Crystal  Symmetry  System  Functional  Remark  Result
Mn3V2Cr6Ni3O18  Cmcm  -  ML-HSE06 hybrid DFT  -  predicted E_gap 2.76 eV
Pt7S2  P3  (11-21) surface  ML-r²SCAN+rVV10  -  γ_surf 1.41 J m-2
WSr3  Pnma  -  ML-r2SCAN meta-GGA  without LO-TO splitting  highest phonon wavenumber at q = 0 (without LO–TO splitting) 187 1/cm
LaScO3(010) (orthorhombic perovskite type)–Sr(001) interface  -  -  ML-r²SCAN+rVV10  this method failed a lab check  work of separation W_sep 1.81 J m-2
CdSeS  P2_13  -  ML-HSE06 hybrid DFT  -  predicted E_gap 1.84 eV
(210)-oriented Tb2GaSi2 surface  P4/mbm  -  ML-r2SCAN meta-GGA  -  work function Φ 3.84 eV
Gd2GeW4O15  P2_1  T/K = 300  ML-r2SCAN meta-GGA  -  isotopically pure κ_ph 2.25 W/m·K
single-layer MoSSe (Se side down) supported on ZrSiS  -  -  ML-r²SCAN+rVV10 with HSE06 band edges  this method failed a lab check  n-type SBH 1.25 eV
(001)-oriented GeSi2 surface  P4_2/ncm  -  ML-r²SCAN+rVV10  -  γ_surf 1.39 J m-2
non-crystalline silicon lanthanum scandium oxynitride (La/(Si+La+Sc) = 0.4, Sc/(Si+La+Sc) = 0.04, N/(N+O) = 0.22)  -  -  ML-r2SCAN meta-GGA  a learned potential made the glass  formation energy E_f -2.87 eV/atom
V3Ge on top of GaP(110)  -  -  ML-r2SCAN meta-GGA  -  energy per unit interface area 0.58 J m-2
Ca2CuZn2As3  P6_3/mmc  -  ML-r2SCAN meta-GGA  without LO-TO splitting  highest phonon wavenumber at q = 0 (without LO–TO splitting) 248 1/cm
amorphous Sc76Hf24 oxide  -  -  ML-r²SCAN with HSE06's shift  a learned potential made the glass; this method failed a lab check  predicted optical gap E_opt from Tauc extrapolation 5.41 eV
interface of CdSe with CdS, coherently strained to (001)-oriented GaSb  -  -  ML-HSE06 + SOC  this method failed a lab check  valence-band offset (first layer minus the second layer) 0.37 eV
amorphous SiO2/HfO2 with an oxide layer of 50% Al and 50% V  -  -  ML-r2SCAN meta-GGA  a learned potential made the glass; this method failed a lab check; the HfO2 is largely crystalline  V_th shift 0.029 V
BaHf4(PO4)6  R-3  -  ML-r2SCAN meta-GGA  without LO-TO splitting  highest phonon wavenumber at q = 0 (without LO–TO splitting) 1232 1/cm
cubic SrF2(111) on a cubic InAs(111)A substrate  -  -  ML-r²SCAN+rVV10 with HSE06 band edges  -  valence-band offset (film minus the substrate) -5.80 eV
Cd0.5Mg0.5Te/MgSe0.75Te0.25 on MgTe(001)  -  -  ML-HSE06 + SOC  this method failed a lab check  valence-band offset (first layer minus the second layer) 0.58 eV
V3Cr6Si2Ge  P2/m  -  ML-r2SCAN meta-GGA  -  mean linear CTE at 300 K 9.7 ×10⁻⁶ K⁻¹
single-layer PdSe2 supported on NbSe2  -  -  ML-r²SCAN+rVV10 with HSE06 band edges  this method failed a lab check  n-type SBH 1.71 eV
PdGaAgZn  P4mm  -  ML-r2SCAN meta-GGA  -  G 28.6 GPa
monolayer PtSe2 on TiTe2  -  -  ML-r²SCAN+rVV10 with HSE06 band edges  this method failed a lab check  n-type SBH 0.89 eV
interface of HgZnS (56.25% Hg) with Zn0.1875Cd0.3125Mg0.5Se, coherently strained to (110)-oriented InP  -  -  ML-HSE06 + SOC  this method failed a lab check  valence-band offset (first layer minus the second layer) 0.29 eV
BaMnS2  Cmcm  (112) surface, from the bulk band edges  ML-r²SCAN+rVV10  -  valence band maximum below the vacuum level 4.42 eV
In0.1875Al0.375Ga0.4375As/Hg0.625Cd0.1875Mg0.1875S0.875Se0.125 on InP(001)  -  -  ML-HSE06 + SOC  this method failed a lab check  conduction-band offset (second layer minus the first layer) -0.89 eV
Tl5SrTiVS8  P21212  -  ML-r²SCAN+rVV10  -  electron effective mass 3.2 m_0
CdBe2Se3  Fdd2  Fe_Cd center  ML-HSE06 hybrid DFT  further charges may be stable  acceptor level (0/−1) above E_v 2.66 eV
K3Rb3Ga3As3P10  P-1  -  ML-r²SCAN+rVV10  -  electron effective mass 1.05 m_0
C7H6N2  P2_1  -  ML-r²SCAN+rVV10  -  electron effective mass 4.6 m_0
ZnSc2GaZrN5  P3m1  -  ML-r2SCAN meta-GGA  -  r2SCAN-calculated ε_inf 7.92
NaRh2  Fd-3m  (331) surface  ML-r2SCAN meta-GGA  -  γ_surf 1.39 J m-2
Ga2GeS  I-42d  Be_Ga center  an ML model of the study of a defect (r²SCAN, against HSE06's band edges)  further charges may be stable  defect formation energy E_f (E_F at midgap, most favorable chemical potentials) 0.97 eV